Estimates, from a fitted model

# ML-estimated C_11 [GPa]; ML-estimated formation enthalpy [eV/at.]
Mg3Fe2Ge3O12 (Ia-3d) = 263, -2.29
Sr3Ta2CoO9 = 248, -3.08
Sr₀.₀₀₇₅Ca₀.₀₀₂₅Mg₀.₀₁Mn₀.₉₈CO₃ (R-3c, No. 167) = 221, -1.87
SnV₅P₂ (I4/mcm, No. 140) = 282, -0.65
Y₀.₉₈Tb₀.₀₂ = 75, -0.09
LiNb(HO2)2 = 115, -2.11
PtC = 284, 0.29
Na₃HSe₂O₈ = 58, -1.41